Machine-learning estimates, not calculations

Crystal & Space group & Case & Functional & Result \\
\hline
rhombohedral perovskite LaAlO3 & - & nearest-neighbour pair of a single S atom replacing O and the Si_O substitutional defect & estimated HSE06 & neutral-state association energy 0.87 eV \\
zinc-blende GaAs & - & Re on Ga's site next to interstitial Cl & surrogate HSE06 & binding energy (positive if they attract) (Re_Ga(0) + Cl_i(-1) → Re_Ga–Cl_i(-1)) 0.71 eV \\
In0.5Ga0.5As, with In and Ga in alternate (001) planes (the real alloy is mostly random) & - & vacancy on the Ga sublattice in the first coordination shell of the Sr_In substitutional defect & ML-estimated HSE06 & binding energy of the pair in charge state -1 0.49 eV \\
C & Fd-3m & single Cr interstitial with In at a site normally held by C as its nearest neighbour & surrogate HSE06 & association energy for In_C(-1) + Cr_i(+2) → In_C–Cr_i(+1) 3.57 eV \\